Estimated by a model fitted to DFT

α-tin monoxide [P4/nmm], Mg_Sn–As_O pair by ML-estimated hybrid DFT (HSE06) -> binding energy (positive if they attract) (As_O(-1) + Mg_Sn(0) + h⁺ → As_O–Mg_Sn(0)) 0.59 eV
CuAu-I ordered In0.5Ga0.5As, F_As–Al_In pair, ordered alloy by surrogate hybrid DFT (HSE06) -> binding energy (positive if they attract) (Fermi level at the conduction band's bottom) 0.33 eV
magnesium oxide (MgO), N_O–Li_Mg pair by ML-predicted hybrid DFT (HSE06) -> binding energy (positive if they attract) (Li_Mg(-1) + N_O(+1) → Li_Mg–N_O(0)) 0.87 eV
silicon (Si), Li_i–Li_i pair by estimated hybrid DFT (HSE06) -> binding energy (positive if they attract) (Li_i(+1) + Li_i(+1) + 2 e⁻ → Li_i–Li_i(0)) -0.03 eV
4H-silicon carbide [P63mc], Ca_C–Bi_Si pair by ML-hybrid DFT (HSE06) -> binding energy (positive if they attract) (Bi_Si(+1) + Ca_C(-2) → Bi_Si–Ca_C(-1)) 1.78 eV
alpha-quartz silica [P3221], P_Si–Na_Si pair by ML-predicted hybrid DFT (HSE06) -> binding energy (positive if they attract) (Na_Si(0) + P_Si(+1) → Na_Si–P_Si(+1)) 1.36 eV
monoclinic ZrO2 [P21/c], Ge on Zr's site next to Si on Zr's site by ML-hybrid DFT (HSE06) -> binding energy (positive if they attract) (Ge_Zr(-2) + Si_Zr(-1) → Ge_Zr–Si_Zr(-3)) 0.13 eV
diamond-cubic Ge [Fd-3m], interstitial Cl next to interstitial N by surrogate hybrid DFT (HSE06) -> binding energy (positive if they attract) (Cl_i(+1) + N_i(+1) → Cl_i–N_i(+2)) 0.87 eV
β-gallium(III) oxide, Si_Ga–Na_Ga pair by ML-estimated hybrid DFT (HSE06) -> binding energy (positive if they attract) (Na_Ga(-2) + Si_Ga(+1) → Na_Ga–Si_Ga(-1)) 0.99 eV
wurtzite GaN [P63mc], C on Ga's site next to interstitial Ga by ML-predicted hybrid DFT (HSE06) -> binding energy (positive if they attract) (between neutral defects) 4.29 eV
β-silicon nitride, N_i–Nb_Si pair by estimated hybrid DFT (HSE06) -> binding energy (positive if they attract) (Fermi level at the valence band's top) -0.55 eV
α-quartz GeO2 [P3121], N on O's site next to interstitial Na by ML-hybrid DFT (HSE06) -> binding energy (positive if they attract) (between neutral defects) 3.06 eV